Learned estimates of DFT results for materials that may not exist (not calculations).

| Compound | Symmetry | Functional | K_0 [GPa] |
|---|---|---|---|
| Y2Hf3Cr2Ni6O20 | P4/nmm | ML-r2SCAN+U | 193 |
| CsSr7O7F | P213 | ML-DFT-PBEsol | 67 |
| NiRuSbO6 | Cmmm | ML-r2SCAN+U+rVV10 | 200 |
| Sr4Ca2La6Ag2Au | P-3m1 | ML-DFT (r2SCAN) | 22.8 |
| NiAl2O4 | Cm | ML-r2SCAN+U | 216 |
| Li2LaAlSe4 | I-42m | ML-DFT-PBEsol | 50.4 |
| Sc3PtAl | R3m | ML-DFT (r2SCAN) | 90 |
| LaI2Br | Cmcm | ML-r2SCAN+rVV10 | 19.7 |
| HfTi2Te | P42/mmc | ML-DFT (r2SCAN) | 117 |
| celsian (BaAl2Si2O8) | - | ML-r2SCAN+U | 78 |
| Y4Hf9Nb2In2N11 | P6/mmm | ML-DFT (r2SCAN) | 190 |
| Sc2Zr3N6 | C2/m | ML-DFT (r2SCAN) | 193 |
| Y2Fe2Zn3 | C2/m | ML-DFT (r2SCAN) | 79 |
| ScCaIn5 | P4/mmm | ML-DFT (r2SCAN) | 51.5 |
| Hf8Te | P-6m2 | ML-DFT (r2SCAN) | 108 |
| TaB5Pb2 | P4/mmm | ML-DFT (r2SCAN) | 64 |